formula & symmetry & system & functional & remark & transition level above valence band (0/-1) [eV] \\
\hline
orthorhombic Hf$_2$N$_2$Se & Immm & substitutional Al impurity at the Hf site & ML-HSE06 & further charges may be stable & 0.09 \\
GeS2 & P21/c & N on S's site & ML-HSE06 & further charges may be stable & 1.36 \\